| crystal | symmetry | functional | remark | highest zone-center phonon [cm-1] |
|---|---|---|---|---|
| AuAg₂F₅ | Pnma, orthorhombic | ML-r²SCAN | without LO-TO splitting | 518 |
| Th2ZrO6 | C2/c | ML-r²SCANh | without LO-TO splitting | 702 |